Values estimated by a neural network (not first-principles results):

A N dopant on a Se site (N_Se) in Cu₂SiSeS₂ (space group Imm2) (in the growth that favours it most) was studied in ML-r2SCAN with HSE06 band edges (remark: further charges may be stable), where its defect formation energy with EF halfway between the VBM and CBM equals 2.18 eV.
Within ML-r2SCAN with HSE06 band edges, Li at an interstitial site (Liᵢ) in Zn₇MgO₈ (space group P3m1) (in the growth that favours it most) (remark: further charges may be stable) is found to have a defect formation energy with EF halfway between the VBM and CBM of -0.22 eV.